At the ML-r2SCAN with hybrid band edges level, a-P₀.₇Sc₀.₃O₂.₂/GaN (remark: a learned potential made the glass; this method failed a lab check) shows a barrier height for electrons going from the semiconductor to the insulator of 4.17 eV.

According to ML-r2SCAN with hybrid band edges, a-B₀.₇Hf₀.₃O₁.₆₅/Si (remark: a learned potential made the glass; this method failed a lab check) has a barrier height for electrons going from the semiconductor to the insulator of 2.40 eV.

According to ML-r2SCAN with hybrid band edges, a-ZrO₁.₂₂N₀.₅₂/monolayer MoS₂ (remark: a learned potential made the glass; this method failed a lab check) has a barrier height for electrons going from the semiconductor to the insulator of 1.47 eV.

According to ML-r2SCAN with hybrid band edges, a-Ta₀.₈Tb₀.₂O₂.₃/SiGe (remark: a learned potential made the glass; this method failed a lab check; 4f levels left out) has a barrier height for electrons going from the semiconductor to the insulator of 1.20 eV.

At the ML-r2SCAN with hybrid band edges level, a-La₀.₉Sr₀.₁Se₁.₄₅/Si (remark: a learned potential made the glass; this method failed a lab check) shows a barrier height for electrons going from the semiconductor to the insulator of 1.27 eV.

According to ML-r2SCAN with hybrid band edges, amorphous Zr0.7Lu0.3O1.85 on Ge (remark: a learned potential made the glass; this method failed a lab check) has a barrier height for electrons going from the semiconductor to the insulator of 2.41 eV.

According to ML-r2SCAN with hybrid band edges, a-Y₀.₈Al₀.₂O₁.₅/monolayer MoTe₂ (remark: a learned potential made the glass; this method failed a lab check) has a barrier height for electrons going from the semiconductor to the insulator of 2.80 eV.

According to ML-r2SCAN with hybrid band edges, a-Ti₀.₅Y₀.₅O₁.₂₇N₀.₃₂/GaN (remark: a learned potential made the glass; this method failed a lab check) has a barrier height for electrons going from the semiconductor to the insulator of 0.79 eV.